This document contains no calculations or measurements, only machine-learned estimates of what each named method would give. Some random noise has been added.

Estimated complex binding energy (energy released on pairing) for neutral defects for F on As's site next to Mn on B's site in cubic BAs (F-43m) (surrogate HSE06): 1.5 eV.
For the binding energy (neutral pair relative to its separate neutral parts, positive if bound) for single-layer MoS2 with an extra ruthenium atom on the monolayer sitting right next to substitutional carbon on the S site, the surrogate HSE06 value is about 3.0 eV.
For an interstitial iron atom next to fluorine on the oxygen site in C-type O$_3$Y$_2$, the complex binding energy (neutral defects, energy released on pairing) expected from surrogate HSE06 is -0.1 eV.
This section concerns Mn_i–Nb_i in θ-alumina, whose pairing energy (neutral defects, positive means attraction) in surrogate HSE06 is 3.2 eV.
Question: For a $\mathrm{As_{Zn}}$-$\mathrm{Al_{i}}$ pair in ZnSe, what is the binding energy (positive if they attract) (between neutral defects) in surrogate HSE06? Answer: 3.1 eV.
Surrogate HSE06 puts the binding energy (positive if they attract) (between neutral defects) for a pair made of sodium in an interstitial position and boron in an interstitial position in beta-Si3N4 at 1.2 eV.
Using surrogate HSE06, we find that the binding energy (energy released when two neutral defects form a neutral pair) for an extra oxygen atom on the monolayer and germanium at a site normally held by W side by side in single-layer WSe2 is about 1.16 eV.
